Task: estimate the ML-DFT (r2SCAN) result for a (112)-oriented surface of Co6RhGe (cobalt rhodium germanide) (P4/mmm, #123).
Answer: work function Φ 4.87 eV